ML estimates for materials that may not exist (not first-principles results)

[ML-r2SCAN meta-GGA] Y2ScTiI6 (P2_1/c): universal elastic anisotropy index = 0.47
[ML-r2SCAN meta-GGA] YAl2B2 (Cmcm): universal elastic anisotropy index = 0.38
[ML-r2SCAN meta-GGA] LaMgHf2Si2 (P-3m1): universal elastic anisotropy index = 0.80
[ML-r2SCAN meta-GGA] Mg7V3O8F4 (P3_1): universal elastic anisotropy index = 0.127
[ML-r2SCAN meta-GGA] Zr2SeS2 (C2/m): universal elastic anisotropy index = 0.71
[ML-r2SCAN meta-GGA] ScV5C6 (C2/m): universal elastic anisotropy index = 0.064
[ML-r2SCAN meta-GGA] Ca2Zr2Zn5Si6H2O24 (P-1): universal elastic anisotropy index = 0.62
[ML-r2SCAN meta-GGA] La2Ag3In (Fmmm): universal elastic anisotropy index = 0.73
[ML-r2SCAN meta-GGA] Sr2PH (Fd-3m): universal elastic anisotropy index = 0.154
[ML-r²SCAN+rVV10] La3TiPt5 (P6_3/mcm): universal elastic anisotropy index = 0.40
[ML-r²SCAN+rVV10] C3H9Al3SrO14P3 (Cc): universal elastic anisotropy index = 0.58
[ML-r2SCAN meta-GGA] Sc2RuZn3 (P6_3/mmc): universal elastic anisotropy index = 0.35
[ML-r2SCAN meta-GGA] Sr2La5Sn3PtAu (P-6m2): universal elastic anisotropy index = 0.183
[ML-r2SCAN meta-GGA] Sc2In2Ni3Pd9 (P4/mmm): universal elastic anisotropy index = 0.75
[ML-r2SCAN meta-GGA] Ni9Sn2S2 (I-4m2): universal elastic anisotropy index = 0.163
[ML-r²SCAN+rVV10] Ac5BiSb4 (R-3m): universal elastic anisotropy index = 1.47